Learned estimates of DFT results for real and hypothetical materials (not first-principles results)

We ran ML-r²SCAN+rVV10 on Sr4EuAsO in I4mm and found that its vibrational free energy (298 K) is -52 meV/atom.
We ran ML-DFT (r2SCAN) on tetragonal GaSn7P2 in I4/mmm, #139 and found that its elastic constant (C44) is 14.0 GPa.